Learned estimates of DFT results for real and hypothetical materials (not simulated directly).

ML-RPBE run on FePd in P21/m, (101) surface finished: adsorption energy of CH3 by RPBE = 0.79 eV
ML-r2SCAN+rVV10 run on Pt2Se2SiSn in R3, No. 146, temperature: 300 finished: mean lattice thermal conductivity with one isotope of each element at 300 K by the Boltzmann equation in r2SCAN = 12.0 W/(m K)
ML-r²SCAN run on Co3IrZr4 in Im-3m, No. 229 finished: shear modulus = 69 GPa
ML-HSE06 run on AuDySrTe3 in Pnma, No. 62 (remark: 4f levels left out) finished: predicted band gap = 1.28 eV
ML-HSE06 run on Ge2NaO11Pd4Ru (100) in Ama2, No. 40, from the bulk band edges finished: ionization potential = 5.74 eV
ML-r2SCAN+rVV10 run on C4H12N2NiO6S2 (011) in P21/c, No. 14 finished: ionization potential = 5.32 eV
ML-r2SCAN+rVV10 run on LiNaNpCl6 in P-31c finished: mean electron effective mass = 35 electron masses
ML-r2SCAN with HSE06's shift run on amorphous La22S32In46 (remark: a learned potential made the glass; this method failed a lab check) finished: predicted Tauc gap = 1.47 eV